## amorphous Se-Te-Hf (33 at.% Te and 4 at.% Hf, balance Se)
ML-r2SCAN with HSE06's shift results
remark: a learned potential made the glass; this method failed a lab check
estimated Tauc gap: 0.87 eV

## amorphous Ti58Ni42 oxide
ML-r2SCAN with HSE06's shift results
remark: a learned potential made the glass; this method failed a lab check
estimated Tauc gap: 3.91 eV

## amorphous titanium lanthanum silicon oxide (Ti0.73La0.15Si0.12O1.925)
ML-r2SCAN with HSE06's shift results
remark: a learned potential made the glass; this method failed a lab check
estimated Tauc gap: 4.19 eV

## amorphous Ta56Co23Si21 oxide
ML-r2SCAN with HSE06's shift results
remark: a learned potential made the glass; this method failed a lab check
estimated Tauc gap: 4.66 eV